- Y2Te2S (Cmcm): ML-r2SCAN ωLO,max at Γ 329 cm-1
- Nb2O5 (Cmcm): ML-r2SCAN ωLO,max at Γ 1011 cm-1
- Y2NiGeO6 (P2_1/c): ML-r2SCAN+U ωLO,max at Γ 692 cm-1
- BeZr3O7 (Pnma): ML-r2SCAN ωLO,max at Γ 970 cm-1
- RbScP2O7 (P2_1/c): ML-r2SCAN ωLO,max at Γ 1249 cm-1
- CaZnS2 (R3m): ML-r2SCAN ωLO,max at Γ 368 cm-1
- Bi3AlS6 (Cmc2_1): ML-r2SCAN+rVV10 ωLO,max at Γ 460 cm-1
- Tb2Ti2O7 (C2/m): ML-r2SCAN ωLO,max at Γ 948 cm-1
- UBr2Cl2 (C2/m): ML-r2SCAN+rVV10 ωLO,max at Γ 299 cm-1
- Al(SO3)F (P2_1/c): ML-r2SCAN ωLO,max at Γ 1148 cm-1
- Na2CdV2O7 (C2/c): ML-r2SCAN ωLO,max at Γ 983 cm-1
- Ca3Mn2Ni4Sn6O21 (P-1): ML-r2SCAN+U ωLO,max at Γ 682 cm-1
- GeSnO3 (R-3): ML-r2SCAN+rVV10 ωLO,max at Γ 724 cm-1
- NaSbF6 (R-3): ML-r2SCAN ωLO,max at Γ 685 cm-1
- BaCaGe (Pnma): ML-r2SCAN ωLO,max at Γ 193 cm-1
- Ba2ScGaS5 (Cmc2_1): ML-r2SCAN+rVV10 ωLO,max at Γ 402 cm-1
- AgAl5Se8 (P-42m): ML-r2SCAN+rVV10 ωLO,max at Γ 432 cm-1
- K2YPuTe5Se2 (P2_1): ML-r2SCAN+rVV10 ωLO,max at Γ 206 cm-1
- KAsP2O7 (C2/c): ML-r2SCAN ωLO,max at Γ 1269 cm-1
- Cs5MgHI6 (I4/mcm): ML-r2SCAN+rVV10 ωLO,max at Γ 605 cm-1
- Cu2CdTiTe4 (P-42m): ML-r2SCAN ωLO,max at Γ 286 cm-1
- CrMnPt2O6 (Cmmm): ML-r2SCAN+U ωLO,max at Γ 736 cm-1
- Ag3Ta3O6(BO3)2 (P31m): ML-r2SCAN ωLO,max at Γ 1409 cm-1
- Sr2La2NiU2O12 (R-3): ML-r2SCAN+U ωLO,max at Γ 741 cm-1